Estimated by a model fitted to DFT

{"formula": "P-3m1 CaMg2As2(10-11) on P-3m1 BaMg2P2(10-11)", "xc": "ML-estimated r²SCAN+rVV10", "work of separation [J/m²]": 1.09}
{"formula": "Cd (0001) coating on ZnAl2O4 (001)", "xc": "ML-estimated r²SCAN+rVV10", "remark": "this method failed a lab check: a work of adhesion's change between two substrates", "work of separation [J/m²]": 0.51}
{"formula": "P4/nmm ZrSiSe(001) on Fm-3m Cs2PbCl6(100)", "xc": "ML-estimated r²SCAN+rVV10", "remark": "this method failed a lab check: work of separation", "work of separation [J/m²]": 0.19}
{"formula": "Pnma NiSi (111)/P63/mmc Co (10-10) stack", "xc": "ML-estimated r²SCAN+rVV10", "work of separation [J/m²]": 4.19}
{"formula": "Fd-3m Ge (110)/Fd-3m CoAl2O4 (110) stack", "xc": "ML-estimated r²SCAN+rVV10", "work of separation [J/m²]": 1.44}
{"formula": "Pm-3m VIr3 (100)/Cmc21 Bi2GeO5 (100) stack", "xc": "ML-estimated r²SCAN+rVV10", "remark": "this method failed a lab check: work of separation", "work of separation [J/m²]": 3.58}
{"formula": "Fm-3m ScS (100)/Pmn21 Cu3AsS4 (010) stack", "xc": "ML-estimated r²SCAN+rVV10", "remark": "this method failed a lab check: work of separation", "work of separation [J/m²]": 1.54}
{"formula": "P4/mbm YB4 (110)/P4/nmm LaCuOSe (101) stack", "xc": "ML-estimated r²SCAN+rVV10", "remark": "this method failed a lab check: work of separation", "work of separation [J/m²]": 2.25}
{"formula": "Fm-3m Cu (111)/I4/mmm Sm2O2Te (103) stack", "xc": "ML-estimated r²SCAN+rVV10", "remark": "this method failed a lab check: work of separation", "work of separation [J/m²]": 1.2}
{"formula": "Immm Ti3B4 (001)/Cmc21 K2Se3 (110) stack", "xc": "ML-estimated r²SCAN+rVV10", "remark": "this method failed a lab check: work of separation", "work of separation [J/m²]": 2.28}
{"formula": "Pm-3m MgPd (110)/P63/mmc MoTe2 (0001) stack", "xc": "ML-estimated r²SCAN+rVV10", "remark": "this method failed a lab check: work of separation", "work of separation [J/m²]": 0.92}
{"formula": "Fm-3m AgBr(100) on Pm-3m Ca3PN(100)", "xc": "ML-estimated r²SCAN+rVV10", "work of separation [J/m²]": 1.49}
{"formula": "I4/mmm Hf3Te2 (001)/Pm-3m SrTl (100) stack", "xc": "ML-estimated r²SCAN+rVV10", "work of separation [J/m²]": 1.03}
{"formula": "P63/mmc Ru (10-11)/F-43m ThNiSn (110) stack", "xc": "ML-estimated r²SCAN+rVV10", "remark": "this method failed a lab check: work of separation", "work of separation [J/m²]": 3.64}
{"formula": "P6/mmm YSi2 (10-11)/P63/mmc NiSb (10-10) stack", "xc": "ML-estimated r²SCAN+rVV10", "work of separation [J/m²]": 1.36}
{"formula": "P-3m1 Sb2Te (0001)/P63mc CdSe (0001)A stack", "xc": "ML-estimated r²SCAN+rVV10", "remark": "this method failed a lab check: work of separation", "work of separation [J/m²]": 0.32}
{"formula": "Re (0001) coating on Ta-terminated ε-TaN-type TaN (0001)", "xc": "ML-estimated r²SCAN+rVV10", "remark": "this method has passed no lab check, and failed one on pairs that react", "work of separation [J/m²]": 6.02}
{"formula": "P63/mmc Ti(0001) on C2/m Hf2Te(001)", "xc": "ML-estimated r²SCAN+rVV10", "work of separation [J/m²]": 2.48}
{"formula": "Pnma Ru4Si3 (001)/Fm-3m YH2 (111) stack", "xc": "ML-estimated r²SCAN+rVV10", "work of separation [J/m²]": 2.44}
{"formula": "Im-3m W(111) on Cmc21 WP2(010)", "xc": "ML-estimated r²SCAN+rVV10", "work of separation [J/m²]": 3.71}
{"formula": "I41md NbAs (103)/Fm-3m NaBr (100) stack", "xc": "ML-estimated r²SCAN+rVV10", "remark": "this method failed a lab check: work of separation", "work of separation [J/m²]": 0.33}
{"formula": "Fddd TiGe2 (111)/I4/mmm ZrH2 (101) stack", "xc": "ML-estimated r²SCAN+rVV10", "work of separation [J/m²]": 1.88}
{"formula": "R-3m B (10-11)/Cmcm SnSe (010) stack", "xc": "ML-estimated r²SCAN+rVV10", "work of separation [J/m²]": 1.69}
{"formula": "Pm-3n Mo3Ga (100)/Pnma Co2Si (001) stack", "xc": "ML-estimated r²SCAN+rVV10", "work of separation [J/m²]": 4.39}